Compound & Symmetry & Functional & E_form [eV atom⁻¹] \\
\hline
HgCa₇O₈ & Fm3̄m, no. 225 & ML-r²SCAN & -2.86 \\